formula	symmetry	theory	Young's modulus (Y) [GPa]
CoPt2Ti4	R-3m	ML-r²SCAN	175
Ti$_8$AlC$_4$	P6$_3$/mmc	ML-r²SCAN	218